Machine-learning estimates, not calculations

| formula | space group | system | functional | remark | result |
|---|---|---|---|---|---|
| monoclinic HfO2 | - | first-neighbour pair formed by substitutional Sr on the Hf site and one Co atom in an interstitial position | estimated HSE06 | - | binding energy (positive if they attract) (Sr_Hf(-2) + Co_i(+3) → Sr_Hf–Co_i(+1)) 1.96 eV |
| diamond-cubic Ge | - | Zn at a site normally held by Ge directly beside a vacancy left by a missing Ge atom | estimated HSE06 | shallow levels aren't counted | 0/-1 level below the conduction band minimum 0.69 eV |
| ZrO2 | P21/c | Co atom at an interstitial site carrying total charge 0, monoclinic | ML-predicted r2SCAN | - | migration enthalpy 1.89 eV |
| diamond cubic Si | Fd-3m | complex of substitutional N on the Si sublattice and interstitial Cr | ML-HSE06 | - | binding energy for all-neutral constituents 2.1 eV |
| zincite (ZnO) | - | Ca on Zn's site next to interstitial Li | ML-HSE06 | - | neutral complex dissociation energy 0.06 eV |
| Y3Al5O12 | Ia-3d | interstitial antimony diffusion, garnet, charge +3 | ML-estimated r2SCAN | - | long-range migration barrier 1.36 eV |
| diamond | - | nearest-neighbor pair of interstitial Na and a Se atom occupying a C site | ML-HSE06 | - | binding energy (positive if they attract) (Se_C(+2) + Na_i(+1) → Se_C–Na_i(+3)) -2.17 eV |
| wurtzite AlN | - | one Si atom in place of a host Al atom as a nearest neighbour of an interstitial Be atom | ML-predicted HSE06 | - | binding energy of the pair in charge state +1 0.31 eV |
| InGaZnO4 | P2/m | complex of substitutional Al on the Zn sublattice and Li at a Ga site, an ordered alloy | surrogate HSE06 | - | energy lowering upon pairing, Al_Zn(+1) + Li_Ga(-1) → Al_Zn–Li_Ga(0) 0.54 eV |
| hexagonal La2O3 | - | Ge_La substitution next to a Cu interstitial | ML-HSE06 | - | binding energy for Ge_La(-3) + Cu_i(+1) → Ge_La–Cu_i(-2) 1.43 eV |
| BAs | - | Ge interstitial in charge state +4, zinc-blende | ML-predicted HSE06 | - | migration barrier 2.8 eV |
| sapphire (Al2O3) | - | extra Be atom between lattice sites paired with a single Zr atom replacing Al at nearest-neighbour distance | ML-HSE06 | shallow levels aren't counted | +1/0 level relative to the VBM 6.22 eV |
| MgO | Fm-3m | diffusing Cd interstitials in charge state 0, rock-salt | estimated HSE06 | - | migration barrier 0.84 eV |
| Si2N2O | - | Mg interstitial carrying total charge 0, orthorhombic | estimated HSE06 | - | hopping barrier for long-range diffusion 0.84 eV |
| HfZrO4 | Pc | W on the Zr sublattice directly beside the C-on-O substitution, an ordered alloy | ML-HSE06 | shallow levels aren't counted | position of the 0/-1 level above the VBM 4.18 eV |
| wurtzite GaN | P63mc | nearest-neighbor pair of substitutional Na on the Ga sublattice and C on the Ga site | ML-predicted HSE06 | - | binding energy of the complex formed via C_Ga(+1) + Na_Ga(0) → C_Ga–Na_Ga(+1) 1.74 eV |
| rutile TiO2 | P42/mnm | Fe on Ti's site next to Nb on Ti's site | ML-estimated HSE06 | - | charge-conserving binding energy for Fe_Ti(-1) + Nb_Ti(+1) → Fe_Ti–Nb_Ti(0) 0.08 eV |
| bulk 2H-MoS2 | - | Lu_Mo-N_i pair | ML-HSE06 | shallow levels aren't counted | ε(-1/-2) referenced to the valence band edge 1.36 eV |
| zinc-blende ZnS | - | Cl_i defect paired with Lu at a site normally held by Zn at nearest-neighbour distance | estimated HSE06 | shallow levels aren't counted | (+1/0) level measured from the valence band maximum 0.66 eV |
| rutile GeO2 | P42/mnm | 1NN complex of one Sb atom in place of a host Ge atom with a single Na atom replacing Ge | ML-predicted HSE06 | shallow levels aren't counted | ε(-1/-2) − E_V 1.43 eV |
| cubic ZnSe | - | Re at a site normally held by Zn directly beside a single Y atom replacing Zn | surrogate HSE06 | - | binding energy (positive if they attract) (Fermi level at mid-gap) -0.16 eV |
| fluorite CaF2 | - | Na at an interstitial site paired with Sn occupying one Ca site at nearest-neighbour distance | ML-predicted HSE06 | - | fixed-charge binding energy (q = -2) 1.42 eV |
| α-quartz SiO2 | - | Al_Si-Sb_Si complex | estimated HSE06 | - | charge-neutral pair binding energy 4.63 eV |
| zinc-blende AlAs | - | one Ta atom in place of a host Al atom and Zr occupying one Al site side by side | ML-predicted HSE06 | - | binding energy in the neutral charge state 0.41 eV |
| Sc2O3 | Ia-3 | Sn(i) carrying total charge +2, bixbyite | surrogate r2SCAN | - | migration barrier 1.67 eV |
| rhombohedral perovskite LaAlO3 | - | W at an Al site beside a Ti atom occupying an Al site | ML-predicted HSE06 | shallow levels aren't counted | E(-1/-2) − E_VBM 5.32 eV |
| zircon-type HfSiO4 | - | Re substituting for Si beside Re in place of one Hf atom | surrogate HSE06 | - | complex binding energy, Re_Hf(0) + Re_Si(0) → Re_Hf–Re_Si(0) 1.23 eV |
| 3C-SiC | - | As occupying one C site and Be on the Si sublattice side by side | surrogate HSE06 | shallow levels aren't counted | 0/-1 level, VBM-referenced 0.81 eV |
| cuprite (Cu2O) | - | extra Be atom between lattice sites as a nearest neighbour of Na occupying one Cu site | ML-estimated HSE06 | shallow levels aren't counted | thermodynamic +1/0 level above the valence band 1.49 eV |
| bixbyite In2O3 | - | nearest-neighbour pair of one Sn atom in place of a host In atom and a single N interstitial | estimated HSE06 | shallow levels aren't counted | +3/+2 ionization level above the VBM 0.91 eV |
| β-Ga2O3 | - | Re occupying one Ga site with a single N atom replacing O as its nearest neighbour | surrogate HSE06 | - | binding energy of the complex formed via N_O(+1) + Re_Ga(+2) → N_O–Re_Ga(+3) 0.82 eV |
| bulk hexagonal BN | - | Fe_B substitution next to Sc replacing a B atom | estimated HSE06 | shallow levels aren't counted | +1/0 level relative to the VBM 0.94 eV |